Calculated results with some random noise added

## corundum (Al2O3), nitrogen–hafnium defect pair (NO–HfAl)
approximate HSE06 results
binding energy (positive if they attract) (Hf_Al(+1) + N_O(-1) → Hf_Al–N_O(0)): 1.02 eV

## 4H-SiC, fluorine–fluorine defect pair (F_i–F_i)
approximate HSE06 results
binding energy (positive if they attract) (F_i(-1) + F_i(-1) → F_i–F_i(-2)): -0.41 eV

## polar orthorhombic HfO2 [Pca21, orthorhombic], vacancy-mediated zirconium diffusion on the hafnium sublattice, charge state -4
approximate HSE06 results
remark: The r2SCAN search in 96 sites also met a path whose top is at only about 2.3 eV
migration barrier (within the (0 1 0) plane): 2.76 eV

## MgO [Fm-3m], Na on Mg's site next to a vacancy of Mg
approximate HSE06 results
binding energy (positive if they attract) (Na_Mg(-1) + v_Mg(0) → Na_Mg–v_Mg(-1)): 0.34 eV

## monoclinic ordered Hf0.5Zr0.5O2 [Pc, monoclinic], tungsten–magnesium defect pair (WHf–MgHf), chemically ordered alloy
approximate HSE06 results
remark: some electrons of Mg_Hf–W_Hf(-6) may be the host's own; Mg_Hf–W_Hf(-6) may not be converged; some electrons of W_Hf(-6) may be the host's own; W_Hf(-6) may not be converged; the host may rearrange around W_Hf(-6)
binding energy (positive if they attract) (Fermi level at the conduction band's bottom): -0.86 eV

## cubic In2O3, hydrogen–vacancy defect pair (H_i–V_In)
approximate HSE06 results
binding energy (positive if they attract) (between neutral defects): 2.07 eV

## rutile GeO2 [P42/mnm, tetragonal], diffusion of interstitial titanium, charge state +4
approximate r2SCAN results
remark: In r2SCAN a form with the displaced host atom further from the guest, or the host further rearranged, lies up to 0.3 eV below the lowest compact form
migration barrier (along [0 0 1]): 1.09 eV

## diamond cubic Si, tellurium–germanium defect pair (TeSi–GeSi)
approximate HSE06 results
binding energy (positive if they attract) (Ge_Si(0) + Te_Si(+2) → Ge_Si–Te_Si(+2)): 0.36 eV

## 2H-AlN, nitrogen–nitrogen defect pair (N_i–N_i)
approximate HSE06 results
remark: the host may rearrange around N_i–N_i(-4); N_i–N_i(-4) may not be converged
binding energy (positive if they attract) (N_i(-3) + N_i(-1) → N_i–N_i(-4)): -0.25 eV

## alpha-quartz SiO2, fluorine–carbon defect pair (F_i–C_O)
approximate HSE06 results
remark: C_O–F_i(-3) can rearrange into a lower defect; C_O–F_i(-3) may not be converged; C_O–F_i can rearrange into a lower defect
transition level above valence band (-1/-3): 6.08 eV

## hexagonal La2O3 [P-3m1, trigonal], vacancy–fluorine defect pair (VLa–FO)
approximate HSE06 results
remark: the host may rearrange around F_O–v_La(0); F_O–v_La can rearrange into a lower defect
transition level above valence band (0/-2): 1.15 eV

## bcc Ta [Im-3m, cubic], diffusion of interstitial helium
approximate r2SCAN results
migration barrier (in all three dimensions): 0.42 eV

## hexagonal GaN, hydrogen–phosphorus defect pair (H_i–P_N)
approximate HSE06 results
binding energy (positive if they attract) (Fermi level at the valence band's top): 0.03 eV

## beta-Ga2O3 [C2/m, monoclinic], lithium–aluminum defect pair (LiGa–AlGa)
approximate HSE06 results
transition level below conduction band (-1/-2): 2.63 eV

## diamond-cubic C [Fd-3m, cubic], diffusion of interstitial zinc, charge state +2
approximate HSE06 results
migration barrier (in all three dimensions): 0.79 eV

## rhombohedral LaAlO3 [R-3c], Hf on Al's site next to Sr on La's site
approximate HSE06 results
binding energy (positive if they attract) (between neutral defects): 4.93 eV

## hexagonal BN, carbon–carbon defect pair (CN–CN)
approximate HSE06 results
transition level above valence band (0/-1): 2.41 eV

## bixbyite Sc2O3 [Ia-3, cubic], diffusion of interstitial bromine, charge state +1
approximate r2SCAN results
migration barrier (in all three dimensions): 1.71 eV

## zinc-blende GaAs [F-43m, cubic], gallium–arsenic defect pair (GaAs–AsGa)
approximate HSE06 results
binding energy (positive if they attract) (As_Ga(0) + Ga_As(-2) → As_Ga–Ga_As(-2)): 1.36 eV